Predictions of a model fitted to DFT for materials that may not exist (not simulated directly).

We ran ML-r2SCAN+rVV10 on Fm-3m YSe(100) on F-43m CdS(100) (remark: this method failed a lab check) and found that its work of separation is 1.19 J/m².